Estimates for ideal, clean interfaces

- Fm-3m LaMg3(100) on P63mc BeO(10-10): ML-predicted r2SCAN+rVV10 (remark: this method failed a lab check: work of separation) interfacial work of separation 0.95 J/m^2
- Ir(001) on Zr-ended Zr2SnC(0001) (211 MAX structure): ML-predicted r2SCAN+rVV10 (remark: this method has passed no lab check, and failed one on pairs that react) interfacial work of separation 6.03 J/m^2
- tetragonal Nb5Te4(110) on top of orthorhombic HfSi2(010): ML-predicted r2SCAN+rVV10 interfacial work of separation 1.91 J/m^2
- P63mc ZnO(0001)B on F-43m BP(111)B: ML-predicted r2SCAN+rVV10 interfacial work of separation 2.06 J/m^2
- P42/mnm Ti2N(111) on P63/mmc MgMoN2(10-12): ML-predicted r2SCAN+rVV10 (remark: this method failed a lab check: work of separation) interfacial work of separation 4.28 J/m^2
- interface between Bi(0001) and LaScO3(100) (orthorhombic perovskite structure): ML-predicted r2SCAN+rVV10 (remark: this method failed a lab check: a work of adhesion's change between two substrates) interfacial work of separation 0.44 J/m^2
- L12 ScRh3(111) on top of hexagonal Sm(0001): ML-predicted r2SCAN+rVV10 interfacial work of separation 3.64 J/m^2
- cubic ScAl3(110) on top of fcc Ag(111): ML-predicted r2SCAN+rVV10 interfacial work of separation 2 J/m^2
- orthorhombic SrNbO3(101) on top of tetragonal TiAlN2(110) [rock salt (100)]: ML-predicted r2SCAN+rVV10 interfacial work of separation 3.49 J/m^2
- I4/mmm HfH2(112) on F-43m TiNiSn(110): ML-predicted r2SCAN+rVV10 (remark: this method failed a lab check: work of separation) interfacial work of separation 2.55 J/m^2
- hexagonal TaS2(0001) on top of orthorhombic SrSn(111): ML-predicted r2SCAN+rVV10 interfacial work of separation 1.31 J/m^2
- R-3c AlF3(01-12) on Fm-3m SrCl2(110): ML-predicted r2SCAN+rVV10 interfacial work of separation 0.68 J/m^2
- MAX-phase Zr2InN(10-10) on top of hcp Os(10-11): ML-predicted r2SCAN+rVV10 interfacial work of separation 2.93 J/m^2
- hexagonal AlB2(0001) on top of tetragonal MoSi2(101): ML-predicted r2SCAN+rVV10 interfacial work of separation 2.81 J/m^2
- tetragonal Fe2B(001) on top of hexagonal Ho(10-10): ML-predicted r2SCAN+rVV10 interfacial work of separation 3.96 J/m^2
- I-4 ZnIn2Se4(100) on R-3 ZnPdF6(01-12): ML-predicted r2SCAN+rVV10 interfacial work of separation 0.52 J/m^2
- tetragonal Sn(101) on top of monoclinic Bi2O3(010): ML-predicted r2SCAN+rVV10 (remark: this method failed a lab check: work of separation) interfacial work of separation 0.55 J/m^2
- CsCl-type PrHg(110) on top of rhombohedral PdCoO2(01-12): ML-predicted r2SCAN+rVV10 interfacial work of separation 2.72 J/m^2
- rhombohedral BaGeF6(01-12) on top of rhombohedral GeTe(11-20): ML-predicted r2SCAN+rVV10 interfacial work of separation 0.26 J/m^2
- Fm-3m LaSe(100) on I4/mcm Mo2B(001): ML-predicted r2SCAN+rVV10 interfacial work of separation 2 J/m^2
- trigonal MgBr2(0001) on top of rhombohedral Al6Ge5(11-20): ML-predicted r2SCAN+rVV10 interfacial work of separation 0.18 J/m^2
- interface between Ir(111) and TiC(001) (rock salt structure): ML-predicted r2SCAN+rVV10 (remark: this method has passed no lab check, and failed one on pairs that react) interfacial work of separation 3.47 J/m^2
- cubic SrMg(110) on top of fcc Co(100): ML-predicted r2SCAN+rVV10 interfacial work of separation 2.32 J/m^2
- hexagonal Ru(0001) on top of orthorhombic Gd3GaO6(110): ML-predicted r2SCAN+rVV10 (remark: this method failed a lab check: work of separation) interfacial work of separation 1.44 J/m^2